Wherever a method is named below, the value is a machine-learned estimate of what it would give, not a calculation or measurement. Some random noise has been added.

Within the ML-HSE06 approximation, the binding energy (energy released when two neutral defects form a neutral pair) for the nearest-neighbour pair of La on the In sublattice and one Mo atom in an interstitial position in In2O3 (Ia-3) takes the value 0.6 eV.
For a system consisting of Li at an interstitial site bound to the vacancy-dopant cluster Sb3V in germanium, the ML-HSE06 interstitial trapping energy (energy before capture minus energy after, neutral charge states throughout) is 1.32 eV.
In this work, the neutral-pair binding energy (positive when the pair is more stable than its separate neutral parts) for a pair of adjacent defects in monolayer MoSe2 comprising an adsorbed Zr atom and Co on the Mo sublattice at the ML-HSE06 level is 3.48 eV.
The neutral binding energy (referenced to the two isolated neutral defects, positive if pairing is favoured) for a substitutional Y atom directly beside Na substituting for Si in silicon, according to ML-HSE06, is 3.0 eV.
For reference, the ML-r2SCAN+rVV10 interfacial work of separation (both surfaces relaxed, impurity retained by the one that binds it more strongly) for In(101) in contact with SiO2(101) (α-cristobalite structure) across an interface containing 3.7e14 atoms/cm² of F (remark: this method failed a lab check: a work of adhesion's change between two substrates) is 0.6 J/m2.
If you need the neutral complex binding energy for a defect pair in rutile SnO2 with substitutional Mn on the Sn site next to an extra Cl atom between lattice sites, ML-HSE06 gives 1.79 eV.
[ML-r2SCAN] The relaxed adhesion energy (work per area to split the interface, minimized over which surface keeps the impurity) for pseudobrookite-type Ta3N5(110) coated with Pt(111), with 8.9 atoms/nm² of O at the boundary (remark: not checked against measurements) is 0.58 J/m2.
Estimated solute segregation energy (energy with the dopant at its preferred interface site less that with it in the semiconductor) for In substituting for Si sitting between the Ni2Si (Co2Si type) film and the SiGe(001) surface (remark: an idealized interface) (ML-r2SCAN): about -0.87 eV.
In the case of the Ta3Sn/Si(111) interface with P on a host lattice site (remark: an idealized interface), the interface segregation energy (lowest-energy interface site minus semiconductor bulk site) from ML-r2SCAN is -1.18 eV.
Density functional theory with ML-r2SCAN puts the best-site segregation energy (interface minus semiconductor interior) for Pd at an interstitial site at the boundary between Ge(110) and a film of Zr5Si3 (Mn5Si3 type) (remark: an idealized interface) at -2.0 eV.
As for Ag(111) bonded to ζ-Fe2N-type W2C(101) with an amount of Mn equivalent to 0.50 ML in between (remark: not checked against measurements), the interfacial work of separation with ML-r2SCAN comes out at 2.3 J/m².
Method: ML-HSE06; property: binding energy (energy released when two neutral defects form a neutral pair); structure: a pair of adjacent defects in Si comprising Y at a site normally held by Si and Sc substituting for Si; value: about 2.5 eV.
When TiN(001) deposited over Al impurities at 6.5e14 cm⁻² on caesium chloride-type RuSi(110) (remark: not checked against measurements) is treated with ML-r2SCAN, the interfacial work of separation is 1.3 J/m2.
If ML-r2SCAN is used for the Mo(110)-on-LaScO3(001) (orthorhombic perovskite structure) interface carrying 8.6 atoms/nm² of N (remark: not checked against measurements), the resulting work of separation is 1.07 J/m2.
If you need the segregation energy (energy change on moving the dopant from inside the semiconductor to its most stable interface site) for the Na_i defect located at the Ge(001)/Li boundary (remark: an idealized interface), ML-r2SCAN gives about -0.51 eV.
Checked the ML-r2SCAN impurity-modified work of separation for an interface holding O at a dose of 5.7e14 cm^-2 between Cr(110) and N-ended ε-TaN-type TaN(11-21) (remark: not checked against measurements) and got 2.3 J/m2.
Checked the ML-HSE06 interstitial-to-cluster binding energy for an interstitial Fe atom added to the vacancy-dopant cluster In4V in Ge (Fd-3m) (remark: all defects neutral) and got 1.71 eV.
